Surrogate-model predictions

Q: What does estimated DFT-HSE06 give for a vacancy of O next to interstitial Li in monoclinic HfO2 [P21/c]?
A: The binding energy (positive if they attract) (between neutral defects) is 1.35 eV.